Estimated by a model fitted to DFT

formula	theory	ideal work of separation [J/m^2]
YGe3(010)/TiAl3(001) interface	ML-r²SCAN+rVV10	4.2
NiGe(001)/TiAl3(112) interface	ML-r²SCAN+rVV10	2.6
TiSi(210)/Hf2Te(100) interface	ML-r²SCAN+rVV10	1.9
tetragonal YSi2(103)/Re(0001) interface	ML-r²SCAN+rVV10	3.5